Estimated by a model fitted to DFT

Formula	Method	Remark	Work of separation (WoS) [J/m²]
Hf<sub>2</sub>Ge(101)/Rb<sub>2</sub>PtC<sub>2</sub>(10-10)	estimated r²SCAN+rVV10	this method failed a lab check: work of separation	0.4
IrSi(011)/BaAu<sub>2</sub>O<sub>4</sub>(101)	estimated r²SCAN+rVV10	this method failed a lab check: work of separation	2.2